Properties predicted by machine learning for real and hypothetical materials.

compound  space group  case  functional  remark  result
zircon-type TaBO4(110)/tetragonal CuInSe2(110) stack  -  -  ML-r²SCAN+rVV10 with HSE06 band edges  -  band offset VBM(film) − VBM(substrate) -3.60 eV
magnesium titanate (MgTiO3)  R3c  absolute temperature 300 K  ML-r²SCAN  -  isotopically pure lattice thermal conductivity 12.4 W/(m·K)
CaMgBe2Pt2O8  Pnma  -  ML-r²SCANh  -  heat of formation -2.06 eV/atom
ScPd5As(102) slab  P4/mmm  -  ML-RPBE  -  C adsorption energy (RPBE) 2.80 eV
amorphous Se37Hf36Te19Ta8  -  -  ML-r²SCAN  a learned potential made the glass  low-frequency dielectric constant 19.0
Na2Ti5Cr2O17  P-31c  -  ML-r²SCAN  -  low-frequency dielectric constant 39.8
amorphous Si0.81Sc0.1Al0.09O1.18N0.48  -  -  ML-HSE06  a learned potential made the glass  predicted bandgap energy with band tails included 4.40 eV
CaIn2Ga2HgCl14  R-3  -  ML-HSE06  -  predicted Eg 3.26 eV